Surrogate-model predictions

Q: What does surrogate r2SCAN+rVV10 give for a BaNbO3 (100)/WN (10-10) junction?
A: The work of separation is 2.42 J/m².

Task: estimate the surrogate r2SCAN+rVV10 result for a HfSi (001)/ZrSe2 (0001) junction (remark: this method failed a lab check: work of separation).
Answer: work of separation 0.97 J/m²

Task: estimate the surrogate r2SCAN+rVV10 result for P63/mcm Mn5Ge3(10-10) on Fm-3m Ir2P(111).
Answer: work of separation 3.16 J/m²

Task: estimate the surrogate r2SCAN+rVV10 result for a P2O5 (100)/AlSb (110) junction.
Answer: work of separation 0.25 J/m²

Task: estimate the surrogate r2SCAN+rVV10 result for a PtSb (10-10)/YPt3 (110) junction.
Answer: work of separation 2.8 J/m²

Task: estimate the surrogate r2SCAN+rVV10 result for a Pd3Te2 (110)/BaS3 (100) junction (remark: this method failed a lab check: work of separation).
Answer: work of separation 0.9 J/m²

Q: What does surrogate r2SCAN+rVV10 give for a HfB2 (0001)/Bi2Se3 (0001) junction (remark: this method failed a lab check: work of separation)?
A: The work of separation is 3 J/m².

Q: What does surrogate r2SCAN+rVV10 give for a LaSe (100)/Nb4N5 (001) junction?
A: The work of separation is 1.61 J/m².

Task: estimate the surrogate r2SCAN+rVV10 result for an Au (111)/Ba3SnO (100) junction.
Answer: work of separation 1.98 J/m²

Task: estimate the surrogate r2SCAN+rVV10 result for a TiSb2 (101)/Cu2ZnGeS4 (110) junction (remark: this method failed a lab check: work of separation).
Answer: work of separation 0.87 J/m²

Q: What does surrogate r2SCAN+rVV10 give for a TiSi (110)/LaGa2 (10-12) junction?
A: The work of separation is 2.11 J/m².

Q: What does surrogate r2SCAN+rVV10 give for a ZrSi2 (010)/WSi2 (001) junction?
A: The work of separation is 3.58 J/m².